Rough figures, taken from calculations and perturbed at random.

The short answer is that the approximate r²SCAN maximum saddle-point energy of jumps in which the solute moves for vacancy-mediated silver diffusion on the nickel sublattice in nickel (Fm-3m, fcc) is about 0.74 eV.
The approximate HSE06 functional places the metastable (2+/+) level's depth below the conduction band minimum for the lithium-sulfur pair (Li(i)–S(O)) in monoclinic hafnium dioxide (P2_1/c) (remark: a level of S_O–Li_i may be missing) at 4.9 eV.
Approximate r2SCAN+rVV10 with HSE06 band edges barrier height for holes going from CuScO2 to OsAl2 for a CuScO2(10-10)/OsAl2(001) heterostructure: -1.66 eV.
With approximate r²SCAN, the partition energy in In0.5Ga0.5As relative to InP for a substitutional O impurity (As or P site) at the In0.5Ga0.5As/InP(001) interface (1.43 × 10¹⁴ atoms per square centimeter) is 0.14 eV.
Modelling the silicon-silicon pair (Si(Hf)–Si(Hf)) in ordered Hf0.5Zr0.5O2 (Pc, atomically ordered alloy) (remark: the host may rearrange around Si_Hf–Si_Hf(+2)) with approximate r²SCAN, one finds that the (2+/+) level relative to the valence band maximum is 0.18 eV.
In the case of a substitutional Be impurity (Al or Ga site) at the AlN/GaN(0001) interface (2.85 × 10¹⁴ atoms per square centimeter), the E(solute at interface) − E(solute in bulk GaN) from approximate HSE06 is -0.1 eV.
The approximate r²SCAN functional places the upper limit of the migration energy for three-dimensional diffusion for interstitial tantalum (Ta(i)) diffusion in aluminium oxide (C2/m, θ-phase, 5+ charge state) (remark: r2SCAN's barrier changed by +0.77 eV from the smaller supercell to the larger, so it may not be converged in the cell's size; In r2SCAN a form with the displaced host atom further from the guest, or the host further rearranged, lies up to 0.3 eV below the lowest compact form; The r2SCAN search in 240 sites also met a path whose top is at only about 2.1 eV) at about 3.65 eV.
